Learned estimates of DFT results for materials that may not exist (not simulated directly):

| Formula | Space group | Functional | Lowest plasmon [eV] |
|---|---|---|---|
| titanium niobium boride TiNbB4 | Immm | ML-DFT (r2SCAN) | 23 |